Estimated by a model fitted to DFT

silicon, Ag–Al defect pair (Ag(Si)–Al(Si)); ML-HSE (remark: shallow levels aren't counted); E(0/-) - E_VBM 0.62 eV
zinc oxide, Mg–P defect pair (Mg(Zn)–P(O)); surrogate HSE; binding energy (positive if bound) for EF at midgap -0.2 eV
cuprite cuprous oxide, defect pair of an interstitial Fe atom and an interstitial vanadium atom; surrogate HSE; binding energy (positive if bound) for (Fe(i)-vanadium(i))^{×} formed from Fe(i)^{×} + vanadium(i)^{×} 0.83 eV
zinc-blende GaSb in F-43m, Cd on Ga's site next to Ti on Ga's site; estimated HSE; binding energy (positive if bound) for EF at the CBM 0.26 eV
wurtzite GaN in P63mc, Ta on Ga's site next to interstitial C; ML-estimated HSE (remark: shallow levels aren't counted); E(+/0) - E_VBM 2.43 eV
Ge in Fd-3m, H migration by the vacancy mechanism, diamond-cubic, on Ge's site, paired with a vacancy of Ge, charge +1; ML-HSE; migration barrier 1.28 eV
BAs in F-43m, Zr migration by the vacancy mechanism, zinc-blende, on B's site, paired with a vacancy of B, charge -2; ML-r²SCAN; migration barrier 3.88 eV
β-gallium oxide, Sn–C defect pair (Sn(Ga)–C(i)); ML-HSE (remark: shallow levels aren't counted); E(3+/2+) - E_VBM 2.06 eV
rhombohedral LaAlO3 in R-3c, In on Al's site next to interstitial Na; surrogate HSE (remark: shallow levels aren't counted); E(2+/+) - E_VBM 0.11 eV
hexagonal La2O3 in P-3m1, interstitial H next to interstitial Ni; ML-predicted HSE (remark: shallow levels aren't counted); E(2+/+) - E_VBM 2.63 eV
beta-silicon nitride, Zr–C defect pair (Zr(Si)–C(i)); ML-HSE; binding energy (positive if bound) for (Zr(Si)-C(i))^{×} formed from Zr(Si)^{×} + C(i)^{×} 0.82 eV
c-indium oxide, Sb–F defect pair (Sb(In)–F(i)); ML-predicted HSE (remark: shallow levels aren't counted); E(2+/+) - E_VBM 0.16 eV